# Estimates from a network trained on simulations

[ML-r2SCAN+rVV10] 1L-SnS2/Sn(100) interface: unrelaxed W_sep = 0.45 J/m2
[ML-HSE] (120)-oriented RbMgBr3 surface in Pnma, orthorhombic, from the bulk band edges: ionization energy = 7.37 eV
[ML-r²SCAN] (102)-oriented TaMoPt2 surface in P4/mmm, tetragonal: surface formation energy = 2.48 J/m2
[ML-r2SCAN+rVV10] Ho2O3 in Ia-3, (111) surface (remark: 4f levels left out): ionization energy = 5.75 eV
[an ML model of the study of a defect (r2SCAN, against HSE06's band edges)] Zn5Al6Si5As16 in P-4, tetragonal, vanadium substitutional on Si (remark: further charges may be stable): formation energy of the defect with the Fermi level at mid-gap, under growth conditions that favour it = 1.22 eV
[ML-r²SCAN] AgMgAlTe3 in C2221, (310) surface: ionization energy = 5.57 eV
[ML-r²SCAN] crystalline Hf3TaN4 on amorphous Al2O3 (remark: a learned potential made the glass): rigid work of separation = 0.98 J/m2
[an ML model of a dielectric-dependent hybrid + SOC] junction between PbSnO3 and BaTiO3 (substrate: SrTiO3(001)) (remark: this method failed a lab check): ΔEc (BaTiO3 relative to PbSnO3) = -0.26 eV
[ML-r²SCAN] SiTc–amorphous ZrO2 interface, with 4.5 interfacial O atoms per nm² (remark: a learned potential made the glass): rigid work of separation = 3.02 J/m2
[ML-r2SCAN+rVV10] amorphous Zn72In19As9 oxide (remark: a learned potential made the glass): gravimetric density = 5.77 g/cm3
[ML-r2SCAN+rVV10 with HSE06 band edges] KDyS2 in R-3m, rhombohedral, H interstitial, under the most favorable growth conditions for the defect (remark: further charges may be stable): ΔHf (EF = E_VBM + Eg/2) = 1.72 eV
[ML-r²SCAN] ScCo3Os2RuRh5 in P-6m2, hexagonal: K0 = 250 GPa
[ML-r²SCAN] La2NiOs3 in P63/mmc, hexagonal: predicted Eg = 0.00 eV
[ML-r²SCAN] Ru(Zn) alloy at 550 K: Gibbs free energy of grain boundary segregation = -0.47 eV
[an ML model of the study of a defect (r2SCAN+rVV10, against HSE06's band edges)] GaAl2Te3 in C2/m, monoclinic, O substitutional on Te (remark: further charges may be stable): formation energy of the defect with the Fermi level at mid-gap, under growth conditions that favour it = 2.00 eV
[ML-r2SCAN+U] YFeNi9Mo4O18 in Cmc21, (100) surface, from the bulk band edges: ionization energy = 4.72 eV